Values estimated by a neural network for materials that may not exist (not first-principles results).

We ran ML-r²SCAN+rVV10 shifted to the HSE06 gap on C$_6$H$_{10}$CuN$_8$S$_6$ (No. 2) and found that its V-number is 13.9.

We ran ML-r²SCAN+U shifted to the HSE06 gap on RhGaZnS$_4$ (No. 91) and found that its V-number is 8.1.

When OsTl$_2$Se$_2$Cl$_4$ (No. 12) is calculated with ML-r²SCAN shifted to the HSE06 gap, the V-number is 7.6.

When cubic elpasolite TmNaCs$_2$Cl$_6$ is calculated with ML-r²SCAN+rVV10 shifted to the HSE06 gap, the V-number is 47.0.

We ran ML-r²SCAN+rVV10 shifted to the HSE06 gap on Zn$_2$PbO$_4$ (No. 91) and found that its V-number is 12.9.

We ran ML-r²SCAN shifted to the HSE06 gap on In$_2$VTaMg$_4$N$_8$ (No. 2) and found that its V-number is 12.2.

When C$_8$H$_8$ClNO$_2$ (No. 4) is calculated with ML-r²SCAN+rVV10 shifted to the HSE06 gap, the V-number is 23.3.

We ran ML-r²SCAN shifted to the HSE06 gap on SnLi$_3$F$_7$ (No. 8) and found that its V-number is 94.

We ran ML-r²SCAN+rVV10 shifted to the HSE06 gap on C19H17ClO2 (P-3m1) and found that its V-number is 15.7.

We ran ML-r²SCAN shifted to the HSE06 gap on KYbB$_4$H$_{16}$ (No. 15) and found that its V-number is 56.7.

We ran ML-r²SCAN shifted to the HSE06 gap on NaPoO2Cl (P21/m) and found that its V-number is 24.0.

We ran ML-r²SCAN+U shifted to the HSE06 gap on NiFePO$_4$F$_2$ (No. 14) and found that its V-number is 17.3.

We ran ML-r²SCAN shifted to the HSE06 gap on ZrTl$_8$Se$_6$O$_{24}$ (No. 12) and found that its V-number is 26.7.

When Ag2PtI4 (P4/mmm) is calculated with ML-r²SCAN+rVV10 shifted to the HSE06 gap, the V-number is 9.2.

When TlGa$_3$B$_4$O$_{12}$ (No. 155) is calculated with ML-r²SCAN shifted to the HSE06 gap, the V-number is 27.3.

When TaBa$_2$N$_3$ (No. 36) is calculated with ML-r²SCAN shifted to the HSE06 gap, the V-number is 13.5.

We ran ML-r²SCAN shifted to the HSE06 gap on ZrAgF$_6$ (No. 2) and found that its V-number is 17.5.

When LiScIBr4 (C2/m) is calculated with ML-r²SCAN+U shifted to the HSE06 gap, the V-number is 7.9.

We ran ML-r²SCAN+rVV10 shifted to the HSE06 gap on K<sub>3</sub>ZnCl<sub>5</sub> (Cc) and found that its V-number is 48.7.

When NiMg$_2$K$_3$F$_9$ (No. 164) is calculated with ML-r²SCAN+U shifted to the HSE06 gap, the V-number is 105.

We ran ML-r²SCAN shifted to the HSE06 gap on AlHfVO6 (P2/c) and found that its V-number is 13.0.

We ran ML-r²SCAN shifted to the HSE06 gap on In$_2$Ba$_7$O$_8$F$_4$ (No. 15) and found that its V-number is 35.4.

When RbCoH$_3$Mn$_3$O$_6$ (No. 182) is calculated with ML-r²SCAN+U shifted to the HSE06 gap, the V-number is 19.4.

We ran ML-r²SCAN+rVV10 shifted to the HSE06 gap on NaAlN$_4$H$_8$ (No. 14) and found that its V-number is 43.6.

We ran ML-r²SCAN+rVV10 shifted to the HSE06 gap on Cs6InBr3Cl5 (C2/c) and found that its V-number is 20.7.

When YNbNpO6 (P-31c) is calculated with ML-r²SCAN shifted to the HSE06 gap, the V-number is 25.1.

When Fr2AgAcBr6 (Fm-3m) is calculated with ML-r²SCAN+rVV10 shifted to the HSE06 gap, the V-number is 31.5.

We ran ML-r²SCAN+U+rVV10 shifted to the HSE06 gap on CsP(AsH<sub>3</sub>)<sub>6</sub>(FO<sub>4</sub>)<sub>2</sub>F<sub>2</sub> (R-3) and found that its V-number is 38.3.

When Sn$_3$Zr$_2$Ba$_5$O$_{15}$ (No. 12) is calculated with ML-r²SCAN shifted to the HSE06 gap, the V-number is 41.4.

When Ag$_2$KFr$_3$H$_6$ (No. 164) is calculated with ML-r²SCAN shifted to the HSE06 gap, the V-number is 13.1.

We ran ML-r²SCAN+U shifted to the HSE06 gap on CrO$_2$Rb (No. 31) and found that its V-number is 28.7.

We ran ML-r²SCAN+rVV10 shifted to the HSE06 gap on ordered Cs<sub>0.5</sub>Na<sub>0.5</sub>TlCl<sub>2</sub> (P2/m) and found that its V-number is 24.6.